Estimates for ideal, clean interfaces

formula & method & remark & work of separation [J/m²] \\
\hline
P63/mmc Nd(0001) on Fm-3m CeO2(111) & ML-predicted r²SCAN+rVV10 & this method failed a lab check: work of separation & 2.58 \\
Im$\bar{3}$m W(110)/Fm$\bar{3}$m Pb(110) interface & ML-predicted r²SCAN+rVV10 & - & 2.1 \\
Pm-3m LaCd(110) on Fm-3m Rh(100) & ML-predicted r²SCAN+rVV10 & - & 4.1 \\
Pbcn Rh$_2$S$_3$(001)/Fm$\bar{3}$m Cs$_2$GeF$_6$(110) interface & ML-predicted r²SCAN+rVV10 & - & 0.4 \\
P6/mmm YCu5(0001) on P63/mmc Ti2GaN(0001) & ML-predicted r²SCAN+rVV10 & - & 4.37 \\
I4$_1$/amd YSi$_2$(101)/Fd$\bar{3}$m HfMo$_2$(100) interface & ML-predicted r²SCAN+rVV10 & - & 3.97 \\
Pm$\bar{3}$m KMgH$_3$(110)/I4/mmm BaO$_2$(001) interface & ML-predicted r²SCAN+rVV10 & - & 0.47 \\
R$\bar{3}$ ZnSnF$_6$(01$\bar{1}$2)/P6$_3$mc GaN(10$\bar{1}$0) interface & ML-predicted r²SCAN+rVV10 & - & 0.83 \\
P6$_3$/mmc Zr(10$\bar{1}$0)/Fm$\bar{3}$m RbCl(100) interface & ML-predicted r²SCAN+rVV10 & this method failed a lab check: work of separation & 0.58 \\
P4$_2$/nmc Nb$_4$O$_5$(100)/Fm$\bar{3}$m Yb(110) interface & ML-predicted r²SCAN+rVV10 & - & 2.42 \\
I4/mmm MoSi$_2$(101)/P6$_3$/mcm Ti$_5$Si$_3$(10$\bar{1}$1) interface & ML-predicted r²SCAN+rVV10 & - & 3.72 \\
P2$_1$/c BaO$_2$H$_2$(001)/Fm$\bar{3}$m BaF$_2$(111) interface & ML-predicted r²SCAN+rVV10 & - & 0.57 \\